Neural-network predictions for real and hypothetical materials (not calculations).

ML-r2SCAN+rVV10 predicts that a neutral As-site vacancy in trigonal SrIr2As2 (P3_221) (As-rich limit) has a ΔE_f of 3.47 eV.
ML-hybrid DFT (HSE06) gives monoclinic La2Y6HfSi3O12 (Cm) a predicted bandgap of 0.92 eV.